Surrogate-model predictions

ML-predicted HSE06 hybrid DFT run on HfZrO4 (space group Pc), La on Hf's site next to Re on Hf's site, an ordered alloy finished: pair binding energy (> 0 is attractive) for La(Hf)^{1-} + Re(Hf)^{2+} ⇌ (La(Hf)-Re(Hf))^{1+} = 0.49 eV
ML-predicted HSE06 hybrid DFT run on hafnon (hafnium silicate), Ba(Hf)–W(Hf) center finished: pair binding energy (> 0 is attractive) for Ba(Hf)^{1-} + W(Hf)^{2+} ⇌ (Ba(Hf)-W(Hf))^{1+} = 0.97 eV